monoclinic AgZnGaTe3 (No. 8), O_{Te} defect by ML-r2SCAN+rVV10 with HSE06 band edges (remark: further charges may be stable) => acceptor ionization energy (0/−) 0.9 eV
SrHfN2 (R-3m), interstitial H by ML-HSE06 (remark: further charges may be stable) => charge-state transition level (+/0) referenced to the VBM 1.2 eV
rhombohedral MgHgO2 (No. 166), Li_{Mg} defect by an ML model of the study of a defect (r2SCAN+rVV10, against HSE06's band edges, with one trapped carrier's self-interaction removed) (remark: further charges may be stable) => defect formation energy at mid-gap under the most favorable growth conditions 1.4 eV
tetragonal K2SrNb4O12 (No. 125) by ML-r²SCAN => static dielectric constant κ 100
HfSn contact on β-Ga2O3(100) by ML-r2SCAN with HSE06 band edges (remark: this method failed a lab check) => electron Schottky barrier 0.1 eV
tetragonal In2SeS(1 1 0) surface (No. 123) by ML-BEEF-vdW, on RPBE's structures => O adsorption energy (BEEF-vdW) 1.2 eV
Ba3YSe4 (Cmmm) by ML-HSE06 => predicted VBM–CBM gap 0.0 eV
NbAs2(001) on ZnSiO3(110), coincidence cell 2 by ML-r2SCAN+rVV10 with HSE06 band edges (remark: this method failed a lab check) => electron Schottky barrier 1.7 eV